{"formula": "KSi3As3", "sg": "Pmn21", "case": "point defect Sn_As", "xc": "ML-r²SCAN+rVV10 with HSE06 band edges", "remark": "further charges may be stable", "(+1/0) charge transition level above the VBM [eV]": 0.21}
{"formula": "Cu2ZnGeTe4", "sg": "Pmn21", "case": "point defect V_Ge", "xc": "ML-HSE06", "remark": "further charges may be stable", "(+1/0) charge transition level above the VBM [eV]": 0.12}
{"formula": "Sr2GaNbO6", "sg": "I4/m", "case": "point defect N_Ga", "xc": "ML-r²SCAN with HSE06 band edges", "remark": "further charges may be stable", "(+1/0) charge transition level above the VBM [eV]": 2.13}
{"formula": "Ba2LaInSe5", "sg": "Cmc21", "case": "point defect V_In", "xc": "ML-HSE06", "remark": "further charges may be stable", "(+1/0) charge transition level above the VBM [eV]": 0.75}
{"formula": "FeF3", "sg": "R-3c", "case": "point defect S_F", "xc": "ML-DD-RSH-CAM", "remark": "further charges may be stable", "(+1/0) charge transition level above the VBM [eV]": 5.00}
{"formula": "BaSnTeO6", "sg": "P-31c", "case": "point defect H_i", "xc": "ML-DD-RSH-CAM", "remark": "further charges may be stable", "(+1/0) charge transition level above the VBM [eV]": 5.63}
{"formula": "RbLiHgTe2", "sg": "I-4m2", "case": "point defect Sn_Li", "xc": "ML-r²SCAN+rVV10 with HSE06 band edges", "remark": "further charges may be stable", "(+1/0) charge transition level above the VBM [eV]": 1.30}
{"formula": "Mg7ZnO8", "sg": "P-3c1", "case": "point defect Mg_i", "xc": "ML-HSE06", "remark": "further charges may be stable", "(+1/0) charge transition level above the VBM [eV]": 5.37}
{"formula": "Li2PoO3", "sg": "Cmme", "case": "point defect W_Li", "xc": "ML-HSE06", "remark": "further charges may be stable", "(+1/0) charge transition level above the VBM [eV]": 2.98}
{"formula": "KUBS4", "sg": "P21/m", "case": "point defect B_i", "xc": "ML-HSE06", "remark": "further charges may be stable", "(+1/0) charge transition level above the VBM [eV]": 1.38}
{"formula": "CdSnSbP", "sg": "Cc", "case": "point defect H_i", "xc": "ML-r²SCAN+rVV10 with HSE06 band edges", "remark": "further charges may be stable", "(+1/0) charge transition level above the VBM [eV]": 0.55}
{"formula": "LaAl2Si16As4", "sg": "P312", "case": "point defect O_As", "xc": "ML-r²SCAN+rVV10 with HSE06 band edges", "remark": "further charges may be stable", "(+1/0) charge transition level above the VBM [eV]": 0.43}
{"formula": "CNBr", "sg": "Pmmn", "case": "O on N's site", "xc": "ML-HSE06", "remark": "further charges may be stable", "(+1/0) charge transition level above the VBM [eV]": 2.43}
{"formula": "Zn3BeS4", "sg": "I-42m", "case": "point defect Cd_Zn", "xc": "ML-r²SCAN with HSE06 band edges", "remark": "further charges may be stable", "(+1/0) charge transition level above the VBM [eV]": 0.01}
{"formula": "orthorhombic RbCaF3", "case": "point defect Ca_i", "xc": "ML-r²SCAN with HSE06 band edges", "remark": "further charges may be stable", "(+1/0) charge transition level above the VBM [eV]": 8.07}
{"formula": "Ra3Al2P4", "sg": "C2/c", "case": "point defect Al_Ra", "xc": "ML-r²SCAN with HSE06 band edges", "remark": "further charges may be stable", "(+1/0) charge transition level above the VBM [eV]": 1.15}